Estimated by a model fitted to DFT

With ML-r²SCAN+rVV10, we obtain for cubic Na(110) with a cubic VN(100) overlayer an interfacial work of separation of 0.73 J/m².
With ML-r²SCAN+rVV10, we obtain for tetragonal SnO₂(100) with a rhombohedral SrCN₂(011̄2) overlayer an interfacial work of separation of 0.77 J/m².
With ML-r²SCAN+rVV10, we obtain for orthorhombic LaRh(001) with a hexagonal Er(101̄1) overlayer an interfacial work of separation of 2.24 J/m².
Calculations on cubic MgAl₂O₄(110) with a tetragonal Pt₂Si(112) overlayer with ML-r²SCAN+rVV10 (remark: this method failed a lab check: work of separation) yield an interfacial work of separation of 1.23 J/m².
Calculations on cubic InP(110) with a cubic TiW(100) [bcc (100)] overlayer with ML-r²SCAN+rVV10 (remark: this method failed a lab check: work of separation) yield an interfacial work of separation of 3.27 J/m².
Calculations on tetragonal KrF₂(101) with a cubic Cs₂SnCl₆(111) overlayer with ML-r²SCAN+rVV10 yield an interfacial work of separation of 0.15 J/m².
Calculations on Fm-3m Al(100) on Imma SiB3(110) with ML-r²SCAN+rVV10 (remark: this method failed a lab check: work of separation) yield an interfacial work of separation of 2.29 J/m².
Calculations on cubic SiC₂N₄(110) with a cubic K₂PtCl₆(110) overlayer with ML-r²SCAN+rVV10 yield an interfacial work of separation of 0.68 J/m².
With ML-r²SCAN+rVV10, we obtain for hexagonal LiPd(0001) with a cubic ZrMo₂(111) overlayer an interfacial work of separation of 4.13 J/m².
Calculations on a film of Sr(111) on SrMoO₃(110) with ML-r²SCAN+rVV10 (remark: this method has passed no lab check, and failed one on pairs that react) yield an interfacial work of separation of 1.55 J/m².
With ML-r²SCAN+rVV10, we obtain for cubic CrN(100) with a rhombohedral KYS₂(101̄4) overlayer an interfacial work of separation of 0.79 J/m².
Calculations on tetragonal ZnIn₂Se₄(100) with a tetragonal AcOCl(001) overlayer with ML-r²SCAN+rVV10 yield an interfacial work of separation of 0.38 J/m².